Properties predicted by machine learning for possibly hypothetical materials

* Ga3PTe3 [Cc]: ML-r2SCAN ion-clamped dielectric constant (r²SCAN) 11
* orthorhombic Tc<sub>4</sub>O<sub>9</sub> [Pnma]: ML-r2SCAN+U shear modulus 101 GPa
* trigonal GaGeSbO<sub>6</sub> [P-31c]: ML-r2SCAN effective mass of a hole (m*<sub>h</sub>) 4 mₑ
* monoclinic Y<sub>3</sub>HfMgSc<sub>3</sub>Ag<sub>2</sub>Pd<sub>2</sub>(010) surface [Pm]: an ML model of the study of adsorption in HSE06+D4 (starting from r2SCAN's structures) energy of adsorption of hydrogen from D4-corrected HSE06 -1.3 eV
* CoAl (110) in contact with CaO (001): ML-r2SCAN+rVV10 (remark: this method failed a lab check) work of separation 0.9 J/m^2
* melt-quenched amorphous germanium-antimony-selenium (28 at.% Ge, 24 at.% Sb and 48 at.% Se): ML-r2SCAN+D3 (remark: a learned potential made the glass) predicted bandgap without tail states 1.3 eV
* monoclinic Pt<sub>3</sub>Bi<sub>2</sub>Se<sub>2</sub> [C2/m]: ML-r2SCAN formation energy per atom -0.3 eV per atom
* melt-quenched amorphous Hf<sub>11.1</sub>Zr<sub>10.8</sub>Ta<sub>9.8</sub>O<sub>68.3</sub>: ML-r2SCAN (remark: a learned potential made the glass) static relative permittivity 21